Machine-learning estimates:

Ca18MnO24Re2 in P-1, No. 2 by ML-r²SCAN+U → effective mass of a hole (m*_h) 17.5 m₀